Na₆Li₆MgO₇ (No. 148) by ML-r2SCAN+rVV10 => bulk modulus B 72 GPa
LaAl₂Sn₄SbAu₄ (No. 65) by ML-r2SCAN => bulk modulus B 82 GPa